Learned estimates of DFT results (not simulated directly).

[ML-r²SCAN with HSE06 band edges] Y2Mg2O5 (space group C2/m, monoclinic), yttrium self-interstitial, Δμ at the growth limit of lowest defect ΔH_f (remark: further charges may be stable): formation energy with Fermi level in mid gap = 0.60 eV
[ML-r²SCAN with HSE06 band edges] o-HfO2 (space group Pca2_1, orthorhombic), substitutional lanthanum on the hafnium site, Δμ at the growth limit of lowest defect ΔH_f (remark: further charges may be stable): formation energy with Fermi level in mid gap = 0.70 eV
[ML-r²SCAN with HSE06 band edges] Mg2SiO4 (space group P-3m1), Ni on Mg's site, in the growth that favours it most (remark: further charges may be stable): formation energy with Fermi level in mid gap = 0.28 eV
[ML-r²SCAN+rVV10 with HSE06 band edges] Bi2Mg2Ba (space group P-3m1, trigonal), substitutional tin on the bismuth site, Δμ at the growth limit of lowest defect ΔH_f (remark: further charges may be stable): formation energy with Fermi level in mid gap = 0.27 eV